These calculated values have been blurred a little, so none is exact.

The approximate r2SCAN number for the upper bound to the energy barrier for migration in three dimensions of Si_i diffusion in ZnO (+4 charge state) is 2.2 eV.
Property: upper bound to the energy barrier for migration in three dimensions; system: Ge_i diffusion in α-quartz SiO2 (P3_221, #154, neutral) (remark: r2SCAN's barrier changed by +0.38 eV from the smaller supercell to the larger, so it may not be converged in the cell's size; The lowest form's or the saddle's largest moves, in the smaller cell and then in HSE06, add up to over 0.8 Å, so HSE06's value is less sure); approximate r2SCAN value: about 1.21 eV.
Next is vacancy-assisted diffusion of substitutional C on O sites in zircon-type ZrSiO4 (I4_1/amd, #141, neutral) (remark: In r2SCAN a form with the empty site further from the guest, or the host further rearranged, lies up to 0.8 eV below the lowest compact form), where approximate r2SCAN puts the upper bound to the energy barrier for migration in three dimensions at about 1.89 eV.
In the case of C_i diffusion in monoclinic HfO2 (P2_1/c, #14, +4 charge state), the upper bound on the migration barrier in the (1 0 0) plane from approximate r2SCAN is 1.3 eV.
According to approximate r2SCAN, the upper bound to the energy barrier for migration in three dimensions for In migration by the interstitial mechanism in HfO2 (Pca21, polar orthorhombic, charge +1) equals 2.0 eV.
The table lists the approximate r2SCAN upper bound to the energy barrier for migration in three dimensions for vacancy-assisted diffusion of substitutional Si on Sn sites in rutile SnO2 (P4_2/mnm, #136, -4 charge state) as 2.31 eV.
Entry for Ge_i diffusion in rutile SnO2 (P4_2/mnm, #136, +4 charge state): approximate r2SCAN upper bound to the energy barrier for migration in three dimensions = 2.1 eV.
Estimated upper bound to the energy barrier for migration in three dimensions for Zr_i diffusion in α-quartz GeO2 (P3_121, #152, +2 charge state) (remark: At the highest saddle the closed shell isn't the lowest electronic state) (approximate r2SCAN): about 2.56 eV.
Result for H_i diffusion in rutile GeO2 (P4_2/mnm, #136, +1 charge state), approximate r2SCAN level, upper bound to the energy barrier for migration in three dimensions: 1.25 eV.
For a system consisting of vacancy-assisted diffusion of substitutional C on O sites in anatase TiO2 (I4_1/amd, #141, neutral), the approximate r2SCAN upper bound to the energy barrier for migration in three dimensions is about 2.2 eV.
The entry for C_i diffusion in monoclinic HfO2 (P2_1/c, #14, -2 charge state) records the approximate r2SCAN upper bound to the energy barrier for migration in three dimensions as 2.4 eV.
